Surrogate-model predictions for known or invented materials

When Rh (001) on a LiNbO3 (11−20) (lithium niobate type) substrate is calculated with ML-r²SCAN+rVV10 with HSE06 band edges, the electron barrier is 1.4 eV. When AcCuSe2 (space group P21/c, No. 14) is calculated with ML-r2SCAN, the bulk modulus is 60 GPa.